1. TaC on diamond(111): ML-r²SCAN with HSE06 band edges (remark: this method failed a lab check) hole barrier 0.96 eV
2. Nb4 Pd5 Ti1 (P4/mmm): ML-r²SCAN sunlight absorbed by an opaque piece 33.1 %
3. Sr6Mg2Zr2As3Pt4 (R-3m): ML-r²SCAN Young's modulus 67 GPa
4. Ca2 Mg1 Sn3 Te6 (C2/m): ML-r²SCAN+rVV10 gap slope with pressure -57 meV/GPa
5. Al3 Ir4 Ti1 (I4/mmm): ML-r²SCAN interband ε2 (2 eV) 15.3
6. HfZr3Sc2Ru3Rh3 (I4mm): ML-r²SCAN transverse sound speed 2.80 km/s
7. C8H2Ag5N5O9 (P-1): ML-r²SCAN + SOC valence spin splitting coefficient α 0.0000 eV Å
8. YBi3O9 (Cc): ML-r²SCAN+U shifted to the HSE06 gap onset of direct absorption at 1 per μm 1.77 eV